Rough figures, taken from calculations and perturbed at random

{"formula": "monoclinic HfO2", "sg": "P2_1/c", "case": "oxygen divacancy (Vac(O)–Vac(O))", "xc": "approximate DFT-HSE06", "trap level Et − Ev (−2/−3) [eV]": 5.52}